Machine-learning estimates, not calculations

estimated r2SCAN+rVV10 predicts that P-6m2 LiPd(10-10) on P-3m1 Li2CeP2(0001) (remark: this method failed a lab check: work of separation) has a work of separation of 1.6 J/m2.